ML estimates for known or invented materials.

At the ML-r2SCAN+rVV10 level, InHgWBr<sub>3</sub> [P-1] shows a splitting of the top two valence bands of 0.55 eV.

At the ML-r2SCAN level, Co<sub>2</sub>GeO<sub>3</sub> [Cc] shows an electronic contribution to the polarizability of 11 Å³ per formula unit.

According to ML-r2SCAN+rVV10, Ba<sub>6</sub>NiP<sub>8</sub>Pt [Amm2] has an elastic stiffness C44 of 24 GPa.

At the ML-r2SCAN level, SrPoO<sub>3</sub> [P2<sub>1</sub>/c] (at T = 300 K) shows an isochoric volumetric heat capacity of 2.2 MJ/(m³ K).

According to ML-r2SCAN+rVV10, a cubic Ge(111)/cubic MgAu(110) stack has a minimum atom–atom distance between film and substrate of 2.5 Å.

According to ML-r2SCAN+U, Y<sub>7</sub>Ni<sub>8</sub>TiOF<sub>39</sub> [P2] has a highest zone-centre LO frequency of 660 cm^-1.

According to ML-r2SCAN with HSE06 band edges, interstitial O in PdCrO2 [R-3m] (remark: further charges may be stable) has a (0/+1) thermodynamic transition level below the conduction band edge of 1.4 eV.

According to ML-r2SCAN+rVV10, Sr<sub>3</sub>CuAu<sub>2</sub> [Pnma] has a density ρ of 6.9 g/cm3.

At the ML-r2SCAN+rVV10 level, ScAl<sub>3</sub>As<sub>4</sub> [P-43m] (at T = 300 K) shows a median mean free path of heat-carrying phonons of 104 nm.

According to ML-r2SCAN, HoAuFe [Pnma] has a percentage of solar radiation absorbed by an opaque slab of 42 %.

At the ML-r2SCAN level, ZnHgS<sub>2</sub> [Pmc2<sub>1</sub>] shows an integrated IR intensity (strongest peak) of 300 km/mol.

According to ML-r2SCAN, Sc<sub>4</sub>Sb<sub>2</sub>AsS [P2/m] has a figure of merit ρλ along the optimal transport axis of 22 ×10⁻¹⁶ Ω m².

At the ML-r2SCAN+SOC level, Sr<sub>6</sub>HoSc(BO<sub>3</sub>)<sub>6</sub> [P-1] (remark: 4f levels left out) shows a r²SCAN energy gap with spin-orbit interaction of 5.3 eV.

At the ML-r2SCAN level, Ru<sub>2</sub>CrAl [Cm] shows a reflectivity at 450 nm of 61 %.

According to ML-r2SCAN+rVV10, Ni<sub>2</sub>P<sub>2</sub>S<sub>6</sub> [R-3] has an average phonon wavenumber of 271 cm^-1.

At the ML-r2SCAN+rVV10 level, an orthorhombic Sb<sub>2</sub>Se<sub>3</sub>(100)/orthorhombic AlGaN<sub>2</sub>(100) [wurtzite (11-20)] stack, lattice match 3 shows an interface dipole potential step ΔV of -0.1 eV.